Surrogate-model predictions

Calculations on K(110) on PdSi(111) with ML-estimated r2SCAN+rVV10 (remark: this method has passed no lab check, and failed one on pairs that react) yield an interfacial cleavage energy of 1.26 J/m².

Calculations on an IrSi(011) (Pnma)/HfH2(101) (I4/mmm) junction with ML-estimated r2SCAN+rVV10 yield a work of separation (WoS) of 3.15 J/m².

Calculations on a Cu2ZnSnS4(001) (I-4)/Si(100) (Fd-3m) junction with ML-estimated r2SCAN+rVV10 yield a work of separation (WoS) of 1.93 J/m².

Calculations on a HfSi2(021) (Cmcm)/ThGe(100) (Fm-3m) junction with ML-estimated r2SCAN+rVV10 yield a work of separation (WoS) of 1.83 J/m².

Calculations on a NbP(001) (I41md)/SnSe(010) (Cmcm) junction with ML-estimated r2SCAN+rVV10 (remark: this method failed a lab check: work of separation) yield a work of separation (WoS) of 2.51 J/m².

With ML-estimated r2SCAN+rVV10, we obtain for a TiTe2(0001) (P-3m1)/ZrMo2(100) (Fd-3m) junction a work of separation (WoS) of 1.91 J/m².

With ML-estimated r2SCAN+rVV10, we obtain for a Cu(110) (Fm-3m)/ZrSi2(010) (Cmcm) junction a work of separation (WoS) of 3.81 J/m².

With ML-estimated r2SCAN+rVV10, we obtain for a Pt(100) (Fm-3m)/Ti2N(111) (P42/mnm) junction a work of separation (WoS) of 5.91 J/m².

Calculations on Fm-3m Au(110) on P-3m1 PdTe2(0001) with ML-estimated r2SCAN+rVV10 yield a work of separation (WoS) of 1.42 J/m².

Calculations on a LaCu2(0001) (P6/mmm)/TiSi2(001) (Fddd) junction with ML-estimated r2SCAN+rVV10 yield a work of separation (WoS) of 3.11 J/m².

With ML-estimated r2SCAN+rVV10, we obtain for P63/mmc PtSn(10-11) on Im-3m Nb(100) a work of separation (WoS) of 4.01 J/m².

Calculations on Fm-3m Cu(111) on Pnma K2SO4(001) with ML-estimated r2SCAN+rVV10 (remark: this method failed a lab check: work of separation) yield a work of separation (WoS) of 0.32 J/m².

With ML-estimated r2SCAN+rVV10, we obtain for Rh(001) on Y2Si2O7(111) (thortveitite structure) (remark: this method failed a lab check: a work of adhesion's change between two substrates) an interfacial cleavage energy of 1.11 J/m².

Calculations on a BP(110) (F-43m)/ZrS3(001) (P21/m) junction with ML-estimated r2SCAN+rVV10 yield a work of separation (WoS) of 0.45 J/m².

Calculations on a LuMg(100) (Pm-3m)/ZnGa2Se4(100) (I-4) junction with ML-estimated r2SCAN+rVV10 (remark: this method failed a lab check: work of separation) yield a work of separation (WoS) of 2.47 J/m².

With ML-estimated r2SCAN+rVV10, we obtain for a Hf3Ge2(111) (P4/mbm)/As2Te3(100) (C2/m) junction (remark: this method failed a lab check: work of separation) a work of separation (WoS) of 2.34 J/m².